Q: What does ML-DFT (r2SCAN) give for a-Si0.48Sn0.29Zn0.23O1.77 (remark: a learned potential made the glass)?
A: The static k value is 8.